Machine-learning estimates, not calculations

{"formula": "rhombohedral KErS2(10-14) on cubic CsPbCl3(110)", "xc": "ML-r²SCAN+rVV10", "work of separation [J/m²]": 0.36}
{"formula": "tetragonal ZnF2(110) on palmierite-type Sr3V2O8(01-12)", "xc": "ML-r²SCAN+rVV10", "work of separation [J/m²]": 0.79}
{"formula": "K(110) on MgO(001) (rock salt structure)", "xc": "ML-r²SCAN+rVV10", "remark": "this method failed a lab check: a work of adhesion's change between two substrates", "work of separation [J/m²]": 0.23}
{"formula": "R3m NiS(02-21) on P4/nmm HfSiS(001)", "xc": "ML-r²SCAN+rVV10", "work of separation [J/m²]": 0.73}
{"formula": "hexagonal Co(10-10) on fcc Ag(100)", "xc": "ML-r²SCAN+rVV10", "work of separation [J/m²]": 2.49}
{"formula": "orthorhombic AlGaN2(010) [wurtzite (10-10)] on orthorhombic YCuS2(100)", "xc": "ML-r²SCAN+rVV10", "work of separation [J/m²]": 0.74}
{"formula": "R-3m TlErS2(0001) on R-3c Fe2O3(0001)", "xc": "ML-r²SCAN+rVV10", "work of separation [J/m²]": 0.44}
{"formula": "tetragonal TiSb2(110) on rhombohedral MoB2(10-11)", "xc": "ML-r²SCAN+rVV10", "work of separation [J/m²]": 3.04}
{"formula": "rock-salt MgO(100) on cubic Li2S(110)", "xc": "ML-r²SCAN+rVV10", "work of separation [J/m²]": 0.52}
{"formula": "cubic MgAu(111) on CsCl-type PrHg(110)", "xc": "ML-r²SCAN+rVV10", "work of separation [J/m²]": 1.96}
{"formula": "Sr(111)/antifluorite-structured Li2O(111) stack", "xc": "ML-r²SCAN+rVV10", "remark": "this method failed a lab check: a work of adhesion's change between two substrates", "work of separation [J/m²]": 0.27}
{"formula": "C15 NdPt2(110) on hexagonal Hf5Ge3(10-10)", "xc": "ML-r²SCAN+rVV10", "work of separation [J/m²]": 4.29}